Estimates, from a fitted model

Columns: ML-estimated band gap energy [electron-volts]; ML-estimated modulus of compression [GPa]; ML-estimated volume per atom [Å³]
Ge0.14Pb0.86Se: 0.25 48.6 28
RbInSe3: 2.00 18.2 31
MoNa3O10Rh3Zn: 1.65 117 11.5
ordered Mg0.75Cd0.25S: 4.05 60 23
ZrPN3: 3.12 200 10.7
Sr2MnO1.1Cl2.9: 3.25 47.9 22
SrAg2GeSe4O6: 2.51 44.5 17.5
NaMg4P3: 1.98 48.6 22
Te0.49Se0.51: 0.98 18.6 29
NaC0.95N0.05 (I41/acd): 3.54 25.3 17.7
ordered RbTe0.5S1.5: 2.26 14.4 33
SrNd2O4: 4.87 108 15.9
La5Cu5.064Sr1.266S7O4: 2.32 83 18.1
Bi2Te2.97I0.03: 0.19 33.5 34
ScGaS3: 2.57 44.9 22
Zn0.84Cd0.16Te: 2.12 48.3 29